Surrogate-model predictions

| formula | functional | remark | work of separation W_sep [J m-2] |
|---|---|---|---|
| film of Fe(111) on PdCoO2(01-15) | estimated r2SCAN+rVV10 | - | 3.6 |
| film of NbAs(001) on TiIr3(100) | estimated r2SCAN+rVV10 | - | 5.5 |
| film of Ag2F(10-10) on PbS(110) | estimated r2SCAN+rVV10 | this method failed a lab check: work of separation | 0.9 |
| film of YIr2(100) on ZnGa2Te4(100) | estimated r2SCAN+rVV10 | this method failed a lab check: work of separation | 2.2 |
| Fm-3m TbTe(100) on R3m NiS(10-11) | estimated r2SCAN+rVV10 | - | 1.6 |
| Pm-3m Ti3AlC(110) on P-43m Cu3VS4(110) | estimated r2SCAN+rVV10 | this method failed a lab check: work of separation | 3.2 |
| film of Si(111) on YPtSb(110) | estimated r2SCAN+rVV10 | - | 2.4 |
| film of Co2FeAl(111) on Ni3N(0001) | estimated r2SCAN+rVV10 | - | 4.1 |
| film of SrCN2(01-12) on Bi2S3(100) | estimated r2SCAN+rVV10 | - | 0.5 |
| film of LaPb3(110) on TaP(001) | estimated r2SCAN+rVV10 | - | 2.8 |
| film of HfW2(100) on IrGe(001) | estimated r2SCAN+rVV10 | - | 4.9 |
| film of YMg(100) on hexagonal MoS2(0001) | estimated r2SCAN+rVV10 | this method failed a lab check: work of separation | 1.7 |
| film of ScSi(001) on Mg(0001) | estimated r2SCAN+rVV10 | - | 1.3 |
| I4/mmm TaNi2(001) on Pnma PtSi(100) | estimated r2SCAN+rVV10 | - | 4.1 |
| film of ZrS3(001) on Cs2TeCl6(110) | estimated r2SCAN+rVV10 | - | 0.2 |
| film of Ta(100) on BaTiF6(11-20) | estimated r2SCAN+rVV10 | this method failed a lab check: work of separation | 1.2 |